Machine-learning estimates, not calculations

Calculations on L10 MnPt(001) deposited on hexagonal PtSn(10-11) with ML-estimated r2SCAN+rVV10 yield an interface separation energy of 3.42 J/m^2.
With ML-estimated r2SCAN+rVV10, we obtain for the Sc(0001)/Ti-ended TiB2(0001) interface (remark: this method has passed no lab check, and failed one on pairs that react) a work of interfacial separation per unit area of 3.45 J/m^2.
Calculations on I41/amd YSi2(001) on Fd-3m LaRh2(100) with ML-estimated r2SCAN+rVV10 yield an interface separation energy of 4 J/m^2.
Calculations on AuCu3-type TmIn3(100) deposited on orthorhombic CaBr2(010) with ML-estimated r2SCAN+rVV10 (remark: this method failed a lab check: work of separation) yield an interface separation energy of 0.46 J/m^2.
Calculations on tetragonal Ta2Ni(110) deposited on cubic RbH(110) with ML-estimated r2SCAN+rVV10 (remark: this method failed a lab check: work of separation) yield an interface separation energy of 1.58 J/m^2.
Calculations on Pm-3m Pd3Sn(111) on Fddd RuGa2(010) with ML-estimated r2SCAN+rVV10 (remark: this method failed a lab check: work of separation) yield an interface separation energy of 3 J/m^2.
With ML-estimated r2SCAN+rVV10, we obtain for β-ThCl4(101) deposited on monoclinic MgMoO4(110) an interface separation energy of 0.38 J/m^2.
Calculations on rhombohedral RbLaO2(10-14) deposited on pyrochlore La2Sn2O7(100) with ML-estimated r2SCAN+rVV10 yield an interface separation energy of 1.44 J/m^2.